Machine-learning estimates, not calculations

rhombohedral scandium borate (10-11)/tetragonal potassium tetrachloroplatinate (201) stack / ML-estimated r²SCAN+rVV10 / work of interfacial separation 0.5 J m⁻²
tetragonal Mn2Au(110)/cubic zinc chromite (100) stack / ML-estimated r²SCAN+rVV10 (remark: this method failed a lab check: work of separation) / work of interfacial separation 2.31 J m⁻²
indium(101)/yttrium diboride (10−11) (aluminium diboride structure) interface / ML-estimated r²SCAN+rVV10 (remark: this method has passed no lab check, and failed one on pairs that react) / work of separation (WoS) 1.87 J m⁻²
Fe(110) on TiSi2(010) (C49 structure) / ML-estimated r²SCAN+rVV10 (remark: this method has passed no lab check, and failed one on pairs that react) / work of separation (WoS) 3.93 J m⁻²
I41/amd YVO4(100) on P63mc ZnO(10-10) / ML-estimated r²SCAN+rVV10 / work of interfacial separation 0.73 J m⁻²
hexagonal cadmium selenide (11-20)/orthorhombic SrGd2O4(001) stack / ML-estimated r²SCAN+rVV10 / work of interfacial separation 0.62 J m⁻²
cubic Ti3InN(100)/cubic barium stannate (100) stack / ML-estimated r²SCAN+rVV10 (remark: this method failed a lab check: work of separation) / work of interfacial separation 3.95 J m⁻²
Fd-3m Ti2C(100) on P63/mmc YCuO2(11-22) / ML-estimated r²SCAN+rVV10 (remark: this method failed a lab check: work of separation) / work of interfacial separation 2.2 J m⁻²
P6/mmm HfB2(10-11) on Pm-3m AuZn(110) / ML-estimated r²SCAN+rVV10 / work of interfacial separation 2.78 J m⁻²
cubic hafnium carbide (100)/hexagonal tungsten disulfide (0001) stack / ML-estimated r²SCAN+rVV10 (remark: this method failed a lab check: work of separation) / work of interfacial separation 0.53 J m⁻²
cubic VTc(111)/hexagonal AlTi4N3(0001) stack / ML-estimated r²SCAN+rVV10 / work of interfacial separation 4.69 J m⁻²
titanium(0001)/carbon(001) (diamond structure) interface / ML-estimated r²SCAN+rVV10 (remark: this method failed its lab check) / work of separation (WoS) 5.38 J m⁻²
cubic TaIr3(110)/tetragonal tantalum phosphide (103) stack / ML-estimated r²SCAN+rVV10 / work of interfacial separation 4.31 J m⁻²
cubic platinum(100)/tetragonal molybdenum dioxide (100) stack / ML-estimated r²SCAN+rVV10 / work of interfacial separation 1.88 J m⁻²
hexagonal thulium(0001)/trigonal BaMg2Sb2(10-11) stack / ML-estimated r²SCAN+rVV10 (remark: this method failed a lab check: work of separation) / work of interfacial separation 1.29 J m⁻²
orthorhombic Ag3Sn(100)/orthorhombic SrCaGe(100) stack / ML-estimated r²SCAN+rVV10 (remark: this method failed a lab check: work of separation) / work of interfacial separation 1.11 J m⁻²